# Neural-network predictions (not simulated directly)

Calculations on amorphous aluminum lanthanum tantalum oxide (Al0.51La0.28Ta0.21O1.71) with ML-DFT (r2SCAN) (remark: a learned potential made the glass) yield a total dielectric constant (electronic + ionic) of 15.
With ML-DFT (r2SCAN), we obtain for amorphous H-Ta-C (36 at.% Ta and 25 at.% C, balance H, ρ = 1.297 g/cm³) (remark: a learned potential made the glass) a total dielectric constant (electronic + ionic) of 13.
Calculations on amorphous bismuth lanthanum hafnium oxide (Bi0.72La0.16Hf0.12O1.56) with ML-DFT (r2SCAN) (remark: a learned potential made the glass) yield a total dielectric constant (electronic + ionic) of 24.
With ML-DFT (r2SCAN), we obtain for amorphous aluminum hafnium phosphorus oxide (Al0.53Hf0.35P0.12O1.795) (remark: a learned potential made the glass) a total dielectric constant (electronic + ionic) of 11.
Calculations on amorphous aluminum silicon hafnium lanthanum oxide (Al0.69Si0.14Hf0.11La0.06O1.625) with ML-DFT (r2SCAN) (remark: a learned potential made the glass) yield a total dielectric constant (electronic + ionic) of 10.
Calculations on amorphous SiBYON (20.9 at.% Si, 14 at.% B, 5.2 at.% Y, 38.3 at.% O and 21.6 at.% N) with ML-DFT (r2SCAN) (remark: a learned potential made the glass) yield a total dielectric constant (electronic + ionic) of 6.9.
Calculations on amorphous Ge-S-Te (31 at.% S and 20 at.% Te, balance Ge) with ML-DFT (r2SCAN) (remark: a learned potential made the glass) yield a total dielectric constant (electronic + ionic) of 23.
Calculations on amorphous aluminum lanthanum silicon titanium oxide (Al0.61La0.21Si0.12Ti0.06O1.59) with ML-DFT (r2SCAN) (remark: a learned potential made the glass) yield a total dielectric constant (electronic + ionic) of 12.
With ML-DFT (r2SCAN), we obtain for amorphous zinc tungsten silicon aluminum oxide (Zn0.58W0.26Si0.11Al0.05O1.655) (remark: a learned potential made the glass) a total dielectric constant (electronic + ionic) of 11.
Calculations on amorphous Zn37Nb34Se29 with ML-DFT (r2SCAN) (remark: a learned potential made the glass) yield a total dielectric constant (electronic + ionic) of 18.
Calculations on amorphous silicon boron barium oxide (Si0.63B0.22Ba0.15O1.74) with ML-DFT (r2SCAN) (remark: a learned potential made the glass) yield a total dielectric constant (electronic + ionic) of 5.7.
With ML-DFT (r2SCAN), we obtain for amorphous bismuth tantalum titanium oxide (Bi0.46Ta0.45Ti0.09O1.995) (remark: a learned potential made the glass) a total dielectric constant (electronic + ionic) of 26.
With ML-DFT (r2SCAN), we obtain for amorphous tin barium oxide (Sn0.69Ba0.31O1.69) (remark: a learned potential made the glass) a total dielectric constant (electronic + ionic) of 14.
With ML-DFT (r2SCAN), we obtain for amorphous aluminum scandium hafnium silicon oxide (Al0.57Sc0.19Hf0.17Si0.07O1.62) (remark: a learned potential made the glass) a total dielectric constant (electronic + ionic) of 12.
With ML-DFT (r2SCAN), we obtain for amorphous Zn61Al19Si14Ga6 oxide (remark: a learned potential made the glass) a total dielectric constant (electronic + ionic) of 10.
Calculations on amorphous As-Se-Sb-Ge (37 at.% Se, 6 at.% Sb and 4 at.% Ge, balance As) with ML-DFT (r2SCAN) (remark: a learned potential made the glass) yield a total dielectric constant (electronic + ionic) of 14.
With ML-DFT (r2SCAN), we obtain for amorphous ZrON (41 at.% Zr, 13 at.% O and 46 at.% N) (remark: a learned potential made the glass) a total dielectric constant (electronic + ionic) of 30.
Calculations on amorphous Si85Al9B6 oxynitride with 39% N with ML-DFT (r2SCAN) (remark: a learned potential made the glass) yield a total dielectric constant (electronic + ionic) of 5.7.
Calculations on amorphous Te-Si-In (39 at.% Si and 11 at.% In, balance Te) with ML-DFT (r2SCAN) (remark: a learned potential made the glass) yield a total dielectric constant (electronic + ionic) of 14.
With ML-DFT (r2SCAN), we obtain for amorphous TaSiAlON (15.1 at.% Ta, 12.8 at.% Si, 4.9 at.% Al, 60.5 at.% O and 6.7 at.% N) (remark: a learned potential made the glass) a total dielectric constant (electronic + ionic) of 10.
Calculations on amorphous Ca54B46 oxide with ML-DFT (r2SCAN) (remark: a learned potential made the glass) yield a total dielectric constant (electronic + ionic) of 10.
With ML-DFT (r2SCAN), we obtain for amorphous HfZrON (22.5 at.% Hf, 13.2 at.% Zr, 50.2 at.% O and 14.1 at.% N) (remark: a learned potential made the glass) a total dielectric constant (electronic + ionic) of 24.
With ML-DFT (r2SCAN), we obtain for amorphous Si-Zr-Ge-O (cation ratio Si:Zr:Ge = 49:41:10) (remark: a learned potential made the glass) a total dielectric constant (electronic + ionic) of 9.
With ML-DFT (r2SCAN), we obtain for amorphous Mg-Zr-O (cation ratio Mg:Zr = 94:6) (remark: a learned potential made the glass) a total dielectric constant (electronic + ionic) of 11.
Calculations on amorphous HfON (35.3 at.% Hf, 53.1 at.% O and 11.7 at.% N) with ML-DFT (r2SCAN) (remark: a learned potential made the glass) yield a total dielectric constant (electronic + ionic) of 22.
With ML-DFT (r2SCAN), we obtain for amorphous tantalum hafnium oxide (Ta0.75Hf0.25O2.375) (remark: a learned potential made the glass) a total dielectric constant (electronic + ionic) of 18.
With ML-DFT (r2SCAN), we obtain for amorphous tantalum silicon calcium oxide (Ta0.51Si0.41Ca0.08O2.175) (remark: a learned potential made the glass) a total dielectric constant (electronic + ionic) of 10.
Calculations on amorphous Se-Ta-S (29 at.% Ta and 16 at.% S, balance Se) with ML-DFT (r2SCAN) (remark: a learned potential made the glass) yield a total dielectric constant (electronic + ionic) of 16.
Calculations on amorphous Se-Te-Ge (23 at.% Te and 6 at.% Ge, balance Se) with ML-DFT (r2SCAN) (remark: a learned potential made the glass) yield a total dielectric constant (electronic + ionic) of 14.
With ML-DFT (r2SCAN), we obtain for amorphous niobium titanium hafnium zirconium oxide (Nb0.58Ti0.2Hf0.12Zr0.1O2.29) (remark: a learned potential made the glass) a total dielectric constant (electronic + ionic) of 24.
With ML-DFT (r2SCAN), we obtain for amorphous Pt56Ta44 oxide (remark: a learned potential made the glass) a total dielectric constant (electronic + ionic) of 16.
Calculations on amorphous Al-Nb-O (cation ratio Al:Nb = 87:13) with ML-DFT (r2SCAN) (remark: a learned potential made the glass) yield a total dielectric constant (electronic + ionic) of 10.